Estimated by a model fitted to DFT

{"compound": "cubic TaN(100) on top of HfGeO4(001)", "method": "surrogate r2SCAN+rVV10", "remark": "this method failed a lab check: work of separation", "work of separation (WoS) [J/m2]": 1.8}
{"compound": "TaN(11-20) [P-6m2] on top of hexagonal GaN(11-20)", "method": "surrogate r2SCAN+rVV10", "remark": "this method failed a lab check: work of separation", "work of separation (WoS) [J/m2]": 2.8}
{"compound": "Cu(111)/BaF2(111)", "method": "surrogate r2SCAN+rVV10", "remark": "this method failed a lab check: a work of adhesion's change between two substrates", "interfacial cleavage energy [J/m2]": 0.5}
{"compound": "I41/amd Mo2N(100) on P63/mmc Zr2InN(0001)", "method": "surrogate r2SCAN+rVV10", "work of separation (WoS) [J/m2]": 4.7}
{"compound": "hexagonal CdS(0001)A on top of KO(111)", "method": "surrogate r2SCAN+rVV10", "work of separation (WoS) [J/m2]": 0.4}
{"compound": "Ir(100) on top of Ti5Si3(10-10)", "method": "surrogate r2SCAN+rVV10", "work of separation (WoS) [J/m2]": 6.1}
{"compound": "NiSb2(101) on top of MnAl(001)", "method": "surrogate r2SCAN+rVV10", "work of separation (WoS) [J/m2]": 2.5}
{"compound": "TiIr3(100) on top of WSi2(110)", "method": "surrogate r2SCAN+rVV10", "work of separation (WoS) [J/m2]": 5.5}
{"compound": "Pnna BiNbO4(110) on C2/m ZnV2O6(001)", "method": "surrogate r2SCAN+rVV10", "work of separation (WoS) [J/m2]": 1.1}
{"compound": "CoSn(0001) on top of Pd(111)", "method": "surrogate r2SCAN+rVV10", "work of separation (WoS) [J/m2]": 3.7}
{"compound": "Ga(010)/V-ended VB2(0001)", "method": "surrogate r2SCAN+rVV10", "remark": "this method has passed no lab check, and failed one on pairs that react", "interfacial cleavage energy [J/m2]": 4}
{"compound": "Zr2Se(010) on top of MgI2(0001)", "method": "surrogate r2SCAN+rVV10", "remark": "this method failed a lab check: work of separation", "work of separation (WoS) [J/m2]": 0.4}
{"compound": "ZrB12(111) on top of BaO2(001)", "method": "surrogate r2SCAN+rVV10", "remark": "this method failed a lab check: work of separation", "work of separation (WoS) [J/m2]": 0.8}
{"compound": "LuRh2(100) on top of CaCd2P2(0001)", "method": "surrogate r2SCAN+rVV10", "remark": "this method failed a lab check: work of separation", "work of separation (WoS) [J/m2]": 2.5}
{"compound": "LaMg2(110) on top of ScPdSb(100)", "method": "surrogate r2SCAN+rVV10", "remark": "this method failed a lab check: work of separation", "work of separation (WoS) [J/m2]": 1.8}
{"compound": "LaSb(100) on top of Si(111)", "method": "surrogate r2SCAN+rVV10", "remark": "this method failed a lab check: work of separation", "work of separation (WoS) [J/m2]": 1.7}